# ML estimates for known or invented materials (not simulated directly)

Crystal	Space group	System	Functional	Result
Bi2Cu2HfCO9	P-6m2	-	ML-DFT (r2SCAN)	mean κ_lat at room temperature with no phonon–isotope scattering (r2SCAN phonon BTE) 1.63 W/(m·K)
ZnCa3I2O9	P63/mmc	absolute temperature 300 K	ML-DFT (r2SCAN)	isotope-pure lattice thermal conductivity (LTC) 1.72 W/(m·K)
Ag3NaTe2	Ibam	absolute temperature 300 K	ML-DFT (r2SCAN)	isotope-pure lattice thermal conductivity (LTC) 0.33 W/(m·K)
YAlB2O6	C2/m	absolute temperature 300 K	ML-r2SCAN+U	isotope-pure lattice thermal conductivity (LTC) 10.6 W/(m·K)
Nb2TiBaO8	C2/m	absolute temperature 300 K	ML-DFT (r2SCAN)	isotope-pure lattice thermal conductivity (LTC) 1.62 W/(m·K)
Mg6Sn2Si	Immm	at 300 K	ML-DFT (r2SCAN)	isotope-pure lattice thermal conductivity (LTC) 5.4 W/(m·K)
WZn2MgN4	I-42m	absolute temperature 300 K	ML-DFT (r2SCAN)	isotope-pure lattice thermal conductivity (LTC) 41 W/(m·K)
CsMoO6I	Pna21	absolute temperature 300 K	ML-DFT (r2SCAN)	isotope-pure lattice thermal conductivity (LTC) 0.97 W/(m·K)
RuCuCa3O6	P-62c	absolute temperature 300 K	ML-r2SCAN+U	isotope-pure lattice thermal conductivity (LTC) 2.90 W/(m·K)
ScRbF4	I41/a	temperature: 300	ML-DFT (r2SCAN)	mean κ_lat at room temperature with no phonon–isotope scattering (r2SCAN phonon BTE) 1.32 W/(m·K)
Al5CuSb8	P-42m	-	ML-DFT (r2SCAN)	mean κ_lat at room temperature with no phonon–isotope scattering (r2SCAN phonon BTE) 12.1 W/(m·K)
PdTeO3	C2/m	temperature: 300	ML-r2SCAN+rVV10	mean κ_lat at room temperature with no phonon–isotope scattering (r2SCAN phonon BTE) 5.3 W/(m·K)